compound & symmetry & functional & remark & result \\
\hline
tetragonal YPO4 (100)/A-type Nd2O3 (0001) interface & - & ML-r2SCAN+rVV10 & this method failed a lab check & interface separation energy 1.56 J/m2 \\
4H-SiC/Al0.9Ba0.1O1.05N0.26 interface & - & ML-r2SCAN with hybrid band edges & a learned potential made the glass; this method failed a lab check & electron tunneling barrier 0.74 eV \\
amorphous In44Pb24Y20C12 oxide & - & ML-r2SCAN+rVV10 & a learned potential made the glass & density 6.63 g cm⁻³ \\
MgIn8Sn2 & C2/m & ML-DFT-r2SCAN & - & plasma frequency ω_p 6.50 eV \\
ML MoTe2 contacted by PtTe & - & ML-r2SCAN+rVV10 with HSE06 band edges & this method failed a lab check & Schottky barrier Φ_n 0.96 eV \\
trigonal BaMg2Bi2 (10-11) on tetragonal InGaP2 (100) [zincblende (110)] & - & ML-r2SCAN+rVV10 with HSE06 band edges & - & valence-band offset (BaMg2Bi2 minus InGaP2) 0.96 eV \\
P63/mmc Ta3AlC2(0001) on Cmm2 V2MoO8(010) & - & ML-r2SCAN+rVV10 & this method failed a lab check & interface separation energy 4.15 J/m2 \\
crystalline MoZr in contact with HfO2, interfacial oxygen 4.5 nm⁻² & - & ML-DFT-r2SCAN & a learned potential made the glass; this method failed a lab check & eWF 3.70 eV \\
amorphous NbTaO5 on monolayer MoS2 & - & ML-r2SCAN with hybrid band edges & a learned potential made the glass; this method failed a lab check & electron tunneling barrier 0.64 eV \\
Hf2Nb5Ru & Pbam & ML-DFT-r2SCAN & - & formation enthalpy -0.12 eV atom⁻¹ \\
amorphous 47.1ZnO–17.6Al2O3–13.1In2O3–22.2SnO2 (mol%) & - & ML-DFT-r2SCAN & a learned potential made the glass & total dielectric constant (electronic + ionic) 12.9 \\
CsLiO & R-3m & ML-G0W0 with spin-orbit coupling & - & estimated E_g 3.95 eV \\
amorphous 46.4SiO2–34.5ZnO–10.7Al2O3–8.3Ga2O3 (mol%) & - & ML-r2SCAN+rVV10 & a learned potential made the glass & formation energy E_f -2.54 eV atom⁻¹ \\
InBrCl4 & C2/c & ML-r2SCAN+rVV10 & - & effective mass of a hole (m*_h) 5.6 m₀ \\
Nb6IrAl & Pm-3 & ML-DFT-r2SCAN & - & room-temperature resistivity 63 uOhm cm \\
cubic CdSe (110) on cubic SrTiO3 (100), lattice match 2 & - & ML-r2SCAN+rVV10 with HSE06 band edges & - & valence-band offset (CdSe minus SrTiO3) 1.74 eV \\
erbium oxyselenide (Er2O2Se) & P2_1/c & ML-DFT-r2SCAN & without LO-TO splitting & ω_max(Γ) 564 cm⁻¹ \\
cubic ZrN (100)/cubic GaN (110) interface & - & ML-r2SCAN+rVV10 with HSE06 band edges & this method failed a lab check & Schottky barrier Φ_n 0.75 eV \\
interface of HgxCd1−xSe (x = 0.3125) with ZnTe, (001) orientation, at the in-plane lattice constant of InAs & - & ML-HSE06 + spin-orbit coupling & this method failed a lab check & valence-band offset (Hg0.3125Cd0.6875Se minus ZnTe) -0.55 eV \\
Ni60Y33Si7 amorphous alloy & - & ML-DFT-r2SCAN & a learned potential made the glass; the modulus is about 15% above a fully relaxed glass's & Young's modulus of elasticity 73 GPa \\
Cu3Zn2TaO6 & C2/m & ML-DFT-r2SCAN & - & electron effective mass m* 0.63 m₀ \\
ordered Cs0.75K0.25Sr0.5Ca0.5Br3 & P4mm & ML-r2SCAN+rVV10 & - & effective mass of a hole (m*_h) 3.5 m₀ \\
In2SnS5 & P1 & ML-DFT-HSE06 & - & clamped-ion dielectric permittivity ε(∞) 5.11 \\
a-Si0.57La0.29Ti0.14O1.304N0.368 & - & an ML model of a learned potential & - & density 4.01 g cm⁻³ \\